Estimated by a model fitted to DFT

According to ML-estimated HSE06, the nearest-neighbour configuration of Y at a site normally held by Hf and the Fe interstitial in monoclinic HfO2 has a binding energy of the pair in charge state -1 of 0.19 eV.